Learned estimates of DFT results.

[ML-HSE06 with spin–orbit coupling] In0.6875Ga0.3125As/Al0.5Ga0.5As0.5Sb0.5 on InP(001) (remark: this method failed a lab check): electron barrier from the first layer into the second = 1.1 eV
[ML-r2SCAN+rVV10] TiSe2(0001) (P-3m1)/V2GaC(0001) (P63/mmc) stack (remark: this method failed a lab check): work of separation = 2.4 J/m²
[ML-r2SCAN with HSE06 band edges] NaNO in P21/c, No. 14, chlorine incorporated on the oxygen sublattice (remark: further charges may be stable): transition level above valence band (0/-1) = 2.9 eV
[ML-r2SCAN+rVV10 with HSE06 band edges] Sr2ZnN2(001) (I4/mmm) with an AlSb(110) (F-43m) overlayer: valence offset (film less substrate) = -0.3 eV
[ML-r²SCAN] V2Mo2Al3 in R-3m, No. 166: bulk modulus = 161 GPa
[ML-HSE06] RhSbAs in P21/c, No. 14, tin incorporated on the arsenic sublattice (remark: further charges may be stable): transition level above valence band (0/-1) = 0.0 eV
[ML-r²SCAN] LiAg7Hf4(PO4)8 in P1, No. 1 (remark: without LO-TO splitting): highest zone-center phonon frequency = 1177 cm⁻¹
[ML-r²SCAN] NbGa3 on an α-Ga2O3(0001) substrate: interface energy = 1.3 J/m²
[ML-r2SCAN+rVV10] Bi2Te2S in R3m, No. 160, temperature: 300: mean lattice thermal conductivity with one isotope of each element at 300 K by the Boltzmann equation in r2SCAN = 1.6 W/(m K)
[ML-r²SCAN] CaSeO4 in I41/a: electronic permittivity = 3.2
[ML-r²SCAN] Y2Co3CuGe4 in P-4m2, No. 115: shear modulus = 62 GPa
[ML-r2SCAN with HSE06 band edges] TaON in C2/m, W on Ta's site, in the growth that favours it most (remark: further charges may be stable): formation energy with Fermi level in mid gap = 0.3 eV
[ML-r2SCAN+rVV10] Sr(001) on ReB2(10−10) (rhenium diboride structure) (remark: this method failed a lab check): work of separation = 2.4 J/m²
[ML-r2SCAN+rVV10] bilayer GeNI (remark: this method failed a lab check): work of separation = 0.24 J/m²
[ML-r2SCAN+rVV10] (001) GaSi4H3Se surface in P21/m, No. 11: surface energy = 0.1 J/m²
[ML-r2SCAN with HSE06 band edges] CuYS2 in P3m1, No. 156, hafnium incorporated on the yttrium sublattice (remark: further charges may be stable): transition level above valence band (0/-1) = 2.3 eV
[ML-HSE06 on a learned potential's paths] InAl3P4 in P-43m, In migration by the interstitial mechanism, charge: 3, path: the easiest: migration barrier = 1.1 eV
[ML-r2SCAN+rVV10] (10-11) NiSe surface in P63/mmc, No. 194: surface energy = 0.8 J/m²
[ML-r2SCAN+D3] amorphous Ge35As13Se52 (remark: a learned potential made the glass): formation energy = -0.1 eV/atom
[ML-HSE06] (010) Ca2RuO4 surface in Pbca, No. 61, from the bulk band edges: ionization potential = 5.3 eV
[ML-r2SCAN+U and HSE06] Mg2Zr3O8 in P21, No. 4: static dielectric constant = 16
[ML-PBEsol] (11-20) Mn15Ni17 surface in R-3m, No. 166: surface energy = 2.6 J/m²
[ML-r²SCAN] (0001) Ti3NbAl2 surface in P-3m1, No. 164: work function = 3.5 eV
[ML-r²SCAN] KCuZr2F11 in C2/m, (110) surface, from the bulk band edges: ionization potential = 7.4 eV